Rough figures, taken from calculations and perturbed at random.

Checked the approximate r²SCAN+rVV10 with HSE06 band edges band offset CBM(PtSeS) − CBM(PdS2) for 1L-PtSeS/1L-PdS2 and got -0.6 eV.
Approximate HSE06 hybrid DFT | the Sc_Al-O_N complex in aluminum nitride | E_bind (isolated defects minus complex) for Fermi level at the conduction band minimum | about 0.66 eV
The approximate r²SCAN+rVV10 with HSE06 band edges prediction for the φ_Bn of P4/mmm TiAlN2(001) [rock salt (100)] on F-43m YNiSb(100) (remark: this method failed a lab check: a barrier's change between two metals on one substrate) is about 0.31 eV.
We report the approximate r²SCAN+rVV10 work per unit area to separate the interface into two free surfaces for P4/mmm MnIr(101) on C2/m Pt3Si(110) as 4.61 J m⁻².
Within the approximate r2SCAN meta-GGA approximation, the band offset VBM(Ge) − VBM(Si) for the interface between Ge and the Si(111) substrate takes the value 1.08 eV.
With approximate HSE06 hybrid DFT, the E_mig for 3D diffusion for Al diffusing interstitially in gallium phosphide (q=+3) is 1.07 eV.
Approximate r2SCAN meta-GGA energy of segregation per defect for a Σ19(116) grain boundary in Mo with O in hole 3 and S for its roomy atom and O for its tight atom: about -2.48 eV.
Approximate HSE06 hybrid DFT E_mig for 3D diffusion for migration of the P_Te–V_Te pair in zinc telluride (q=+1): 2.58 eV.
When Be in place of Ge or Si at the interface of Ge on Si(110) (1.59×10¹⁴ per cm²) is treated with approximate HSE06 hybrid DFT, the solute energy difference (germanium interior minus silicon interior) is -1.37 eV.
The approximate r2SCAN meta-GGA number for the E(d = 5.45 Å) − E(nearest pair) for q = -2 (lowest found) of the Zn_Ga-Mg_Ga complex in gallium phosphide is 0.11 eV.
The predicted E(d = 3.93 Å) − E(nearest pair) for q = +1 (lowest found) for the V_O-N_O complex in bixbyite yttrium oxide, using approximate r2SCAN meta-GGA, is 0.43 eV.
What does approximate HSE06 (VASP, unrelaxed) give for the impurity segregation energy from the bulk of P_Si at the a-Ti0.50Si0.50/Si interface (wide sample 6, layer 1, site 5, nearest neighbors: 1 Ti, 4 Si)? about -0.52 eV.
With approximate HSE06 hybrid DFT, the E_mig for 3D diffusion for N diffusing interstitially in bixbyite scandium oxide (q=-3) (remark: In r2SCAN a form with the displaced host atom further from the guest, or the host further rearranged, lies up to 0.3 eV below the lowest compact form) is about 2.20 eV.
Entry for Ca migration by the vacancy mechanism in InP (F-43m, zinc-blende, on In's site, paired with a vacancy of In, charge -4) (remark: The guest and the vacancy have formal charges of one sign, so they may repel, and be kept together only by the definition): approximate r2SCAN meta-GGA E_mig for 3D diffusion = about 2.51 eV.
In the approximate r²SCAN with HSE06 band edges description of Pt on CdS(000-1) (remark: this method failed a lab check: a barrier's change between two contacts on one III–V crystal; this method failed a lab check: a barrier's change between two nitrides or other such compounds on Si or Ge), the φ_Bn is 0.6 eV.
